Calculated results with some random noise added

At the approximate HSE06 level, the Ca_Al-Si_Al pair in 2H-AlN shows a binding energy of the 0 complex of 0.58 eV.